These calculated values have been blurred a little, so none is exact.

Property: E(d = 3.58 Å) − E(nearest pair) for q = 0 (lowest found); system: the $\mathrm{F_{O}}$–$\mathrm{Mg_{Al}}$ pair in theta-Al$_2$O$_3$ (C2/m); approximate r2SCAN value: about 0.8 eV.
Evaluating the migration barrier for 3D percolation for Ge diffusing interstitially in rhombohedral LiTaO$_3$ (charge state +4) with approximate HSE06 gives about 2.7 eV.
The Φ$_{Bn}$ obtained with approximate r²SCAN with HSE06 band edges for the c-BN(110)–α-FeSi$_2$ interface (remark: this method failed its lab check) is about 2.82 eV.
The table lists the approximate r²SCAN+rVV10 with HSE06 band edges conduction-band offset (film minus the substrate) for cubic ZnS(110) with an orthorhombic Sc$_2$Se$_3$(001) overlayer as -1.2 eV.
What does approximate HSE06 + SOC give for the valence-band offset (first layer minus the second layer) of the Zn$_{0.625}$Mg$_{0.375}$S$_{0.1875}$Te$_{0.8125}$/CdSe heterojunction on a (001) GaSb substrate? about 0.69 eV.
Within the approximate HSE06 approximation, the metastable transition level ε(0/1-) measured down from the CBM for the $\mathrm{Sc_{Hf}}$–$\mathrm{H_{i}}$ pair in o-HfO$_2$ (Pca2$_1$) takes the value about 0.73 eV.
According to approximate r²SCAN (Ansatz, unrelaxed), the change in n-type Schottky barrier height for B substituting for Si in plane 3 (site 1, 4 Si neighbors) at the a-Ti$_{0.50}$Si$_{0.50}$/Si interface, sample 17 equals about 0.43 eV.
Here the unrelaxed work of adhesion for the Ag(110)/ML Bi$_2$Te$_3$ contact is given by approximate r²SCAN+rVV10 as about 1.20 J m-2.
This section concerns Se substituting for Si in plane 2 (site 1, 4 Si neighbors) at the a-Ti$_{0.50}$Si$_{0.50}$/Si interface, sample 21, whose change in n-type Schottky barrier height in approximate r²SCAN (Ansatz, unrelaxed) is about -0.55 eV.
Based on approximate r2SCAN, the grain boundary segregation free energy for Cd in the W matrix (T = 550 K) is estimated at -1.3 eV.
In this work, the band line-up shift (GaAs minus Ge) for the GaAs/Ge(110) heterojunction with Sn replacing an interfacial Ge atom (areal density 0.73 × 10¹⁴ cm⁻²) at the approximate r2SCAN level is about 0.00 eV.
Based on approximate r²SCAN+rVV10 with HSE06 band edges, the valence-band offset (bottom layer minus the top layer) for WSi2N4 on SnS2 (remark: this method failed a lab check: barrier for holes) is estimated at about -1.72 eV.
Going by approximate HSE06 + SOC, the valence-band offset (first layer minus the second layer) for the Zn$_{0.6875}$Mg$_{0.3125}$S$_{0.625}$Te$_{0.375}$/Zn$_x$Cd$_{1-x}$S (x = 0.4375) heterojunction on a (001) GaAs substrate should be 1.11 eV.
Checked the approximate r²SCAN+rVV10 with HSE06 band edges Φ$_{Bn}$ for cubic TaN(100)/hexagonal CaAgAs(10$\bar{1}$0) (remark: this method failed a lab check: a barrier's change between two metals on one substrate) and got -0.1 eV.
For Zn incorporated on Al or Ga sites at the Al$_{0.25}$Ga$_{0.75}$N/GaN(0001) heterojunction interface (areal density 2.85 × 10¹⁴ cm⁻²), we find the approximate r2SCAN interface segregation energy with respect to a bulk-like site in GaN to be about 0.02 eV.
The valence-band offset (bottom layer minus the top layer) for Mg(OH)2 on MoSi2N4 (remark: this method failed a lab check: barrier for holes), according to approximate r²SCAN+rVV10 with HSE06 band edges, is 0.06 eV.
Density functional theory with approximate r²SCAN+rVV10 with HSE06 band edges puts the Φ$_{Bp}$ for orthorhombic Y$_3$Ge$_4$(001)/trigonal MgO$_2$H$_2$(0001) (remark: this method failed a lab check: a barrier's change between two metals on one substrate) at 5.36 eV.
Checked the approximate r²SCAN+rVV10 with HSE06 band edges conduction-band offset (top layer minus the bottom layer) for BiTeBr on BiOBr and got -0.28 eV.
